Estimated by a model fitted to DFT

Calculations on Fmmm Cs2P3 (111) on top of Fm-3m CdO (100) with ML-predicted r2SCAN+rVV10 yield an interface separation energy of 0.42 J/m2. With ML-predicted r2SCAN+rVV10, we obtain for Pm-3n W(110) on Fm-3m Pd(111) an interface separation energy of 5.29 J/m2. Calculations on P63/mmc C (0001) on top of Pnnm CuSe2 (010) with ML-predicted r2SCAN+rVV10 yield an interface separation energy of 0.28 J/m2. With ML-predicted r2SCAN+rVV10, we obtain for P21/c MoO2 (010) on top of Pmc21 AlInN2 (010) [wurtzite (10-10)] (remark: this method failed a lab check: work of separation) an interface separation energy of 1.3 J/m2. With ML-predicted r2SCAN+rVV10, we obtain for P213 PtAl (111) on top of C2/c BeP2 (11-1) (remark: this method failed a lab check: work of separation) an interface separation energy of 2.15 J/m2. Calculations on Pm-3m BaSnO3 (100) on top of P-4m2 InGaAs2 (100) [zincblende (110)] with ML-predicted r2SCAN+rVV10 yield an interface separation energy of 1.05 J/m2. With ML-predicted r2SCAN+rVV10, we obtain for P63/mmc MnBi (10-10) on top of Pm-3m Ti3InN (100) an interface separation energy of 1.89 J/m2. Calculations on P4/mmm NbIr (101) on top of P-3m1 MgBr2 (0001) with ML-predicted r2SCAN+rVV10 (remark: this method failed a lab check: work of separation) yield an interface separation energy of 0.4 J/m2. Calculations on Cmc21 BaZnF4 (010) on top of I-42d AgInSe2 (110) with ML-predicted r2SCAN+rVV10 yield an interface separation energy of 0.53 J/m2. With ML-predicted r2SCAN+rVV10, we obtain for R3m Sb2TeSe2 (0001) on top of R-3 Ba2BiSbO6 (0001) an interface separation energy of 0.27 J/m2. With ML-predicted r2SCAN+rVV10, we obtain for I4/mcm Ta2Ni (110) on top of Ibam SiSe2 (010) (remark: this method failed a lab check: work of separation) an interface separation energy of 2.55 J/m2. Calculations on Cmce P (010) on top of P42/mnm MgTa2O6 (100) with ML-predicted r2SCAN+rVV10 yield an interface separation energy of 0.25 J/m2.